Machine-learning estimates for materials that may not exist.

According to ML-r²SCAN with hybrid band edges, Sr0.6Mg0.4O1.6 in contact with gallium nitride (remark: a learned potential made the glass; this method failed a lab check) has an electron barrier of 1.57 eV.
At the ML-r²SCAN with hybrid band edges level, Si0.7Sc0.3O1.59N0.18 in contact with gallium arsenide (remark: a learned potential made the glass; this method failed a lab check) shows an electron barrier of 3.08 eV.
At the ML-r²SCAN with hybrid band edges level, La0.9Sc0.1O1.5 in contact with molybdenum ditelluride monolayer (remark: a learned potential made the glass; this method failed a lab check) shows an electron barrier of 3.20 eV.
According to ML-r²SCAN with hybrid band edges, calcium zirconate in contact with molybdenum ditelluride monolayer (remark: a learned potential made the glass; this method failed a lab check) has an electron barrier of 2.68 eV.
According to ML-r²SCAN with hybrid band edges, amorphous Ta0.8Si0.2O2.06N0.23 on GaN (remark: a learned potential made the glass; this method failed a lab check) has an electron barrier of 1.23 eV.
At the ML-r²SCAN with hybrid band edges level, amorphous P0.5Ta0.5O1.45N0.36 on GaN (remark: a learned potential made the glass; this method failed a lab check) shows an electron barrier of 1.71 eV.
At the ML-r²SCAN with hybrid band edges level, Tb0.6Mg0.4O1.3 in contact with Si3Ge (remark: a learned potential made the glass; this method failed a lab check; 4f levels left out) shows an electron barrier of 1.84 eV.
At the ML-r²SCAN with hybrid band edges level, amorphous Hf0.6Ga0.4O1.31N0.33 on GaN (remark: a learned potential made the glass; this method failed a lab check) shows an electron barrier of 1.23 eV.
According to ML-r²SCAN with hybrid band edges, amorphous Hf0.7B0.3O1.85 on GaN (remark: a learned potential made the glass; this method failed a lab check) has an electron barrier of 2.38 eV.
At the ML-r²SCAN with hybrid band edges level, TaDyO4 in contact with 4H-SiC (remark: a learned potential made the glass; this method failed a lab check; 4f levels left out) shows an electron barrier of 0.29 eV.
According to ML-r²SCAN with hybrid band edges, amorphous Hf0.9B0.1O1.9 on 4H-SiC (remark: a learned potential made the glass; this method failed a lab check) has an electron barrier of 0.99 eV.
At the ML-r²SCAN with hybrid band edges level, Y0.8Al0.2O1.5 in contact with silicon (remark: a learned potential made the glass; this method failed a lab check) shows an electron barrier of 1.81 eV.
According to ML-r²SCAN with hybrid band edges, Mg0.7Si0.3O0.95N0.24 in contact with gallium nitride (remark: a learned potential made the glass; this method failed a lab check) has an electron barrier of 1.74 eV.
At the ML-r²SCAN with hybrid band edges level, amorphous Pr0.9B0.1O1.5 on GaN (remark: a learned potential made the glass; this method failed a lab check; 4f levels left out) shows an electron barrier of 1.62 eV.
At the ML-r²SCAN with hybrid band edges level, B0.7Al0.3O1.5 in contact with molybdenum disulfide monolayer (remark: a learned potential made the glass; this method failed a lab check) shows an electron barrier of 3.16 eV.
At the ML-r²SCAN with hybrid band edges level, Y0.8Sm0.2O1.5 in contact with InGaAs2 (remark: a learned potential made the glass; this method failed a lab check; 4f levels left out) shows an electron barrier of 2.50 eV.
At the ML-r²SCAN with hybrid band edges level, Mg0.7Sc0.3O1.15 in contact with 4H-SiC (remark: a learned potential made the glass; this method failed a lab check) shows an electron barrier of 0.24 eV.
At the ML-r²SCAN with hybrid band edges level, Hf0.6Ta0.4O1.8 in contact with AlGaAs2 (remark: a learned potential made the glass; this method failed a lab check) shows an electron barrier of 0.89 eV.
At the ML-r²SCAN with hybrid band edges level, amorphous Hf0.8Ti0.2S1.45N0.36 on Ge (remark: a learned potential made the glass; this method failed a lab check) shows an electron barrier of 1.34 eV.
At the ML-r²SCAN with hybrid band edges level, Zr0.8Nb0.2O2.1 in contact with molybdenum disulfide monolayer (remark: a learned potential made the glass; this method failed a lab check) shows an electron barrier of 1.34 eV.
According to ML-r²SCAN with hybrid band edges, amorphous Al0.9Dy0.1O1.5 on GaN (remark: a learned potential made the glass; this method failed a lab check; 4f levels left out) has an electron barrier of 2.45 eV.
According to ML-r²SCAN with hybrid band edges, Sm0.9Al0.1O1.09N0.27 in contact with germanium (remark: a learned potential made the glass; this method failed a lab check; 4f levels left out) has an electron barrier of 1.92 eV.
At the ML-r²SCAN with hybrid band edges level, amorphous Hf0.8Mg0.2O1.8 on Ge (remark: a learned potential made the glass; this method failed a lab check) shows an electron barrier of 2.81 eV.
At the ML-r²SCAN with hybrid band edges level, amorphous P0.9Be0.1O2.35 on GaN (remark: a learned potential made the glass; this method failed a lab check) shows an electron barrier of 4.86 eV.